# A fitted model's guesses for known or invented materials (not simulated directly)

With ML-r²SCAN+rVV10, we obtain for a V_Te^{×} center in Ba4P2Te [Pnma, no. 62] (Te-rich) a formation energy of 4.43 eV.
Calculations on the (111) facet of BaYScTe4 (barium yttrium scandium telluride) [P2/m, no. 10] (from the bulk band edges) with ML-r²SCAN+rVV10 yield an IP of 4.73 eV.
With ML-DFT-r2SCAN, we obtain for BaSr2Si3O9 [P-1, no. 2] a mean κ_lat at 300 K with no phonon–isotope scattering (r2SCAN phonon BTE) of 1.72 W/(m K).
Calculations on trigonal PtS2(0001) grown on tetragonal ZnGa2S4(100) with ML-r²SCAN+rVV10 (remark: this method failed a lab check) yield an interface separation energy of 0.15 J/m².